Learned estimates of DFT results for materials that may not exist (not calculations)

ML-RPBE run on tetragonal CaYPd₂ (112) surface in P4/mmm, No. 123 finished: adsorption energy of O by RPBE = -1.51 eV
an ML model of the study of adsorption in HSE06+D4 (starting from r²SCAN's structures) run on monoclinic Mn₂Pd₃Cd (21-2) surface in P2/m, No. 10 finished: adsorption energy of H by HSE06+D4 = -0.53 eV
ML-DFT-r2SCAN run on orthorhombic KAgSe₂ (111) surface in Pmmm, No. 47 finished: adsorption energy of OH by r2SCAN = 0.59 eV
ML-RPBE run on monoclinic Rb₄Ir₄Pt₄Ge₃SbGa₄ (20-1) surface in C2, No. 5 finished: adsorption energy of CH3 by RPBE = 0.76 eV
ML-RPBE run on NaMg4As3 in P4/mmm, (100) surface finished: adsorption energy of OH by RPBE = -0.30 eV
ML-RPBE run on tetragonal AlPt₂B₂ (001) surface in I4/mmm, No. 139 finished: adsorption energy of N by RPBE = 0.04 eV
ML-RPBE run on monoclinic Ta₅WAlC₅ (010) surface in Cm, No. 8 finished: adsorption energy of H by RPBE = -0.64 eV
ML-RPBE run on orthorhombic Sr₂NiPtIn₄ (010) surface in Amm2, No. 38 finished: adsorption energy of O by RPBE = -0.86 eV
an ML model of the study of adsorption in HSE06+D4 (starting from r²SCAN's structures) run on tetragonal U₂FeNiSb₄ (001) surface in P4/nmm, No. 129 finished: adsorption energy of O by HSE06+D4 = -1.20 eV
ML-RPBE run on anticotunnite lithia (001) surface finished: adsorption energy of O by RPBE = 1.66 eV
ML-RPBE run on tetragonal Ti₂Ta₁₈Hg₃Cd (102) surface in P4mm, No. 99 finished: adsorption energy of CO by RPBE = -2.62 eV
ML-RPBE run on Ir2SbSe3 in Pc, (210) surface finished: adsorption energy of S by RPBE = -0.31 eV
an ML model of the study of adsorption in HSE06+D4 (starting from r²SCAN's structures) run on rhombohedral SnTiO₃ (0001) surface in R-3, No. 148 finished: adsorption energy of OH by HSE06+D4 = 1.56 eV
ML-RPBE run on Sc5Pt6Cd in Immm, (110) surface finished: adsorption energy of HCOO by RPBE = -2.47 eV
an ML model of the study of adsorption in HSE06 (starting from r²SCAN's structures) run on tetragonal TiRh₂Al₃ (103) surface in P4/mmm, No. 123 finished: adsorption energy of Cl by HSE06 = -2.10 eV
ML-RPBE run on hexagonal vanadium monotelluride (VTe) in P6₃/mmc, No. 194, (10-10) surface plane finished: adsorption energy of S by RPBE = -1.05 eV
ML-BEEF-vdW, on RPBE's structures run on triclinic La₃Y₃Mg₄Mn₂P₈S₈ (001) surface in P-1, No. 2 finished: adsorption energy of H by BEEF-vdW = 0.33 eV
an ML model of the study of adsorption in HSE06+D4 (starting from r²SCAN's structures) run on AgPtSi2 in P21/m, (11-2) surface finished: adsorption energy of CO by HSE06+D4 = -0.88 eV
ML-DFT-r2SCAN run on monoclinic Ca₁₅Hf₄Zr₆O₃₅ (110) surface in C2/c, No. 15 finished: adsorption energy of NH3 by r2SCAN = -1.14 eV
an ML model of the study of adsorption in HSE06+D4 (starting from r²SCAN's structures) run on La2Ni4ZnSn3 in P-4m2, (111) surface finished: adsorption energy of H by HSE06+D4 = -0.78 eV
ML-RPBE run on orthorhombic C₂O₂ (001) surface in Pbca, No. 61 finished: adsorption energy of OH by RPBE = 1.82 eV
ML-DFT-r2SCAN run on tetragonal KGaGe (201) surface in P4/nmm, No. 129 finished: adsorption energy of NH3 by r2SCAN = -0.57 eV
an ML model of the study of adsorption in HSE06 (starting from r²SCAN's structures) run on TiCuGeSi in P4/nmm, (001) surface finished: adsorption energy of H by HSE06 = -0.33 eV
ML-RPBE run on cubic Rh₂InSi (110) surface in Fm-3m, No. 225 finished: adsorption energy of H by RPBE = -0.10 eV